Estimates for ideal, clean interfaces

surrogate r2SCAN+rVV10 run on P63/mmc PtSn(10-10) on Cmc21 Bi2GeO5(100) (remark: this method failed a lab check: work of separation) finished: ideal work of separation = 1.16 J m-2
surrogate r2SCAN+rVV10 run on P-3m1 Ta2C(0001) on R-3m Bi(0001) finished: ideal work of separation = 1.58 J m-2
surrogate r2SCAN+rVV10 run on Ta3AlC2 (0001) [P63/mmc] deposited on VRh3 (100) [Pm-3m] finished: ideal work of separation = 5.99 J m-2
surrogate r2SCAN+rVV10 run on P6/mmm AlB2(0001) on P6/mmm YGa2(10-11) finished: ideal work of separation = 2.22 J m-2
surrogate r2SCAN+rVV10 run on TaO2 (110) [P42/mnm] deposited on NdGa2 (10-11) [P6/mmm] finished: ideal work of separation = 1.78 J m-2
surrogate r2SCAN+rVV10 run on CuZn (110)/Al2O3 (100) (β-gallia type) (remark: this method failed a lab check: a work of adhesion's change between two substrates) finished: ideal work of separation = 0.48 J m-2
surrogate r2SCAN+rVV10 run on LaRh (001) [Cmcm] deposited on Ni2Si (001) [Pnma] finished: ideal work of separation = 3.27 J m-2
surrogate r2SCAN+rVV10 run on Fm-3m LaMg3(111) on Pm-3m MgAg(110) finished: ideal work of separation = 1.81 J m-2
surrogate r2SCAN+rVV10 run on Pd3B (001) [Pnma] deposited on SiC (110) [F-43m] (remark: this method failed a lab check: work of separation) finished: ideal work of separation = 3.4 J m-2
surrogate r2SCAN+rVV10 run on WC (10-10) [P-6m2] deposited on Ti3B4 (001) [Immm] finished: ideal work of separation = 4.56 J m-2
surrogate r2SCAN+rVV10 run on Ag (111) [Fm-3m] deposited on YSi2 (001) [I41/amd] finished: ideal work of separation = 1.87 J m-2
surrogate r2SCAN+rVV10 run on In (110) [I4/mmm] deposited on PdCoO2 (01-15) [R-3m] finished: ideal work of separation = 2.58 J m-2
surrogate r2SCAN+rVV10 run on NbGa3 (112) [I4/mmm] deposited on MoP2 (010) [Cmc21] finished: ideal work of separation = 1.87 J m-2
surrogate r2SCAN+rVV10 run on CuAl2 (110) [I4/mcm] deposited on GaF3 (0001) [R-3c] (remark: this method failed a lab check: work of separation) finished: ideal work of separation = 1.95 J m-2
surrogate r2SCAN+rVV10 run on MoP (10-11) [P-6m2] deposited on CoGa3 (111) [P42/mnm] finished: ideal work of separation = 2.67 J m-2
surrogate r2SCAN+rVV10 run on Pm-3m ScAl3(110) on Fm-3m TaC(100) finished: ideal work of separation = 1.9 J m-2
surrogate r2SCAN+rVV10 run on AgMg (110)/fluorite-structured PbF2 (111) (remark: this method failed a lab check: a work of adhesion's change between two substrates) finished: ideal work of separation = 0.98 J m-2
surrogate r2SCAN+rVV10 run on W (110) [Im-3m] deposited on Hf5Si3 (0001) [P63/mcm] finished: ideal work of separation = 4.66 J m-2
surrogate r2SCAN+rVV10 run on Co2Si (100) [Pnma] deposited on Tl (10-11) [P63/mmc] finished: ideal work of separation = 2.21 J m-2
surrogate r2SCAN+rVV10 run on Ti2AlN (10-10) [P63/mmc] deposited on BaAgP (10-10) [P63/mmc] (remark: this method failed a lab check: work of separation) finished: ideal work of separation = 0.76 J m-2
surrogate r2SCAN+rVV10 run on Ti2AlN (0001) [P63/mmc] deposited on PtAl (111) [P213] finished: ideal work of separation = 4.59 J m-2
surrogate r2SCAN+rVV10 run on Pm-3m PrCd(100) on I41/amd WB(001) finished: ideal work of separation = 3.1 J m-2
surrogate r2SCAN+rVV10 run on AlGaAs2 (100) [P-4m2] [zincblende (110)] deposited on CuGaSe2 (110) [I-42d] finished: ideal work of separation = 1.56 J m-2
surrogate r2SCAN+rVV10 run on Ti8Se3 (001) [C2/m] deposited on CaF2 (110) [Fm-3m] (remark: this method failed a lab check: work of separation) finished: ideal work of separation = 0.95 J m-2
surrogate r2SCAN+rVV10 run on TiW (110) [Fd-3m] [bcc (110)] deposited on BaHCl (001) [P4/nmm] (remark: this method failed a lab check: work of separation) finished: ideal work of separation = 0.69 J m-2
surrogate r2SCAN+rVV10 run on MgAu (111) [Pm-3m] deposited on LaMg3 (111) [Fm-3m] finished: ideal work of separation = 2.53 J m-2
surrogate r2SCAN+rVV10 run on CaIn2P2 (0001) [P63/mmc] deposited on GaN (10-10) [P63mc] finished: ideal work of separation = 1.54 J m-2
surrogate r2SCAN+rVV10 run on P63/mmc Ta2AlC(0001) on I4/mcm Zr2Ni(101) finished: ideal work of separation = 4.25 J m-2
surrogate r2SCAN+rVV10 run on TiSi2 (021) [Cmcm] deposited on WC (10-10) [P-6m2] finished: ideal work of separation = 3.23 J m-2
surrogate r2SCAN+rVV10 run on Zn(0001) on BaO-ended BaTiO3(001) (cubic perovskite structure) (remark: this method failed a lab check: a work of adhesion's change between two substrates) finished: ideal work of separation = 0.58 J m-2
surrogate r2SCAN+rVV10 run on Fm-3m ZrB12(111) on P6/mmm ZrB2(10-11) finished: ideal work of separation = 4.41 J m-2
surrogate r2SCAN+rVV10 run on Pm-3m LaMg(110) on Pnma SrHfO3(001) (remark: this method failed a lab check: work of separation) finished: ideal work of separation = 1.95 J m-2